Estimated by a model fitted to DFT

Within estimated HSE06, an extra Co atom between lattice sites adjacent to a single As atom replacing Si in 4H-SiC (remark: shallow levels aren't counted) is found to have a +2/+1 level, VBM-referenced of 1.86 eV.
Interstitial Li next to interstitial O in polar orthorhombic HfO2 was studied in ML-HSE06 (remark: shallow levels aren't counted), where its transition level above valence band (-1/-3) equals 5.72 eV.
Within ML-HSE06, a complex of a single Sn atom replacing Al and In at a site normally held by Al at nearest-neighbour separation in α-Al2O3 is found to have a binding energy in the neutral charge state of 0.08 eV.